Calculated results with some random noise added

β-Si3N4, C_Si-Hf_Si complex by approximate HSE06 (remark: some electrons of C_Si–Hf_Si(-4) may be the host's own; C_Si–Hf_Si(-4) may not be converged) -> -3/-4 level, VBM-referenced 5.02 eV
C-type Y2O3, V_O vacancy beside a fluorine atom occupying an oxygen site by approximate HSE06 (remark: F_O–v_O(-1) has rearranged away from the named sites) -> (0/-1) level measured from the valence band maximum 4.95 eV
monoclinic ZrO2 (P21/c), F on O's site next to Y on Zr's site by approximate HSE06 -> binding energy (positive if they attract) (F_O(+1) + Y_Zr(0) → F_O–Y_Zr(+1)) 0.33 eV
InGaAs2, N(i) in the 0 charge state, ordered zinc-blende, unpaired electrons: 1 by approximate r2SCAN (remark: In r2SCAN, at the highest saddle, a mostly filled level lies 0.45 eV above the host's conduction edge, so with that method's gap the defect may not hold this charge there) -> activation energy for migration (within the (0 0 1) plane) 0.99 eV
4H-SiC, F_i defect and substitutional Be on the Si site side by side by approximate HSE06 (remark: the host may rearrange around Be_Si–F_i(+1); Be_Si–F_i can rearrange into a lower defect) -> +1/0 charge-state transition energy above the VBM 0.28 eV
monoclinic HfO2, complex of a single O vacancy and a vacancy left by a missing O atom at nearest-neighbour separation by approximate HSE06 -> ε(+1/0) − E_V 4.48 eV
zinc-blende ZnSe (F-43m), 1NN complex of a vacancy on the Zn sublattice with a vacancy on the Zn sublattice by approximate HSE06 (remark: v_Zn–v_Zn can rearrange into a lower defect) -> binding energy at E_F = mid-gap -0.12 eV
alpha-Al2O3 (R-3c), Y_Al-V_O pair by approximate HSE06 -> binding energy (positive if they attract) (Y_Al(0) + v_O(-2) → Y_Al–v_O(-2)) 2 eV
rock-salt MgO, Al on the Mg sublattice next to Al on the Mg sublattice by approximate HSE06 -> neutral complex dissociation energy -0.81 eV
fluorite CaF2, -2 state of Be_Ca–V_Ca pair by approximate r2SCAN -> diffusion barrier (in all three dimensions) 1.83 eV
crystalline InGaZnO4, with Ga and Zn ordered in rows, Zn on Ga's site next to a vacancy of Ga by approximate HSE06 (remark: Zn_Ga–v_Ga(-4) may not be converged) -> transition level above valence band (-3/-4) 2.43 eV
Si-I, C_i defect with the N interstitial as its nearest neighbour by approximate HSE06 -> equilibrium binding energy at the conduction band's bottom 3.63 eV
alpha-quartz SiO2 (P3221), Hf_Si substitutional defect and a single Al atom replacing Si side by side by approximate HSE06 (remark: the host may rearrange around Al_Si–Hf_Si(+1)) -> +1/0 ionization level above the VBM -0.46 eV
ZrN, vacancy-assisted C on N sites (with V_N), rock-salt by approximate r2SCAN -> rate-limiting migration barrier (in all three dimensions) 5.31 eV
tetragonal SrTiO3, complex of the Sc-on-Ti substitution and the Sr monovacancy at nearest-neighbour separation by approximate HSE06 (remark: sensitive to the host's soft mode; the perfect host can distort, which the reference lacks) -> binding energy when E_F lies at mid-gap 0.01 eV
zinc-blende GaAs, As on Ga's site next to In on Ga's site by approximate HSE06 -> equilibrium binding energy at mid-gap -0.11 eV